# Predictions of a model fitted to DFT for real and hypothetical materials (not first-principles results)

## PtSn on CdSe(000-1)
ML-r2SCAN meta-GGA results
interfacial energy: 0.84 J/m^2

## Si-Al-Nb-O glass (cation ratio Si:Al:Nb = 92:6:2)
ML-r2SCAN+rVV10 results
remark: a learned potential made the glass
energy of formation ΔE_f: -2.98 eV/atom

## Ti2Ga3 in contact with diamond(100)
ML-r2SCAN meta-GGA results
interfacial energy: 3.58 J/m^2

## tetragonal tin dioxide (100)/rhombohedral NaErS2(0001) heterointerface
ML-r2SCAN+rVV10 with HSE06 band edges results
remark: 4f levels left out
hole barrier from SnO2 into NaErS2: -3.13 eV

## aluminum titanium tantalum hafnium oxide glass (Al0.49Ti0.31Ta0.18Hf0.02O1.845)
ML-r2SCAN meta-GGA results
remark: a learned potential made the glass
total dielectric constant (electronic + ionic): 15.6

## Ti2Fe4GaSi (P4/mmm), (110) surface
ML-r2SCAN meta-GGA results
surface formation energy: 2.30 J/m^2

## Sn4BiSb3Au2 (Pbam), (111) surface
ML-r2SCAN+rVV10 results
work function: 4.37 eV

## Na2Zn(SeO4)2·2H2O (P-1)
ML-HSE06 hybrid DFT results
high-frequency dielectric constant ε_∞: 2.63

## V2C on AlN(0001)
ML-r2SCAN meta-GGA results
interfacial energy: 2.91 J/m^2

## N2NiO4 (P42/mbc)
ML-r2SCAN+U results
conduction-band effective mass: 6.0 m₀

## amorphous Ge11Sb2Te62Se25
ML-r2SCAN+D3 results
remark: a learned potential made the glass
estimated gap without tail states: 1.04 eV

## a-SiO2/a-HfO2 heterostructure with a ternary oxide interlayer of 75 cation% Nd and 25 cation% Al
ML-r2SCAN meta-GGA results
remark: a learned potential made the glass; this method failed a lab check; the HfO2 is largely crystalline
threshold voltage shift: -0.455 V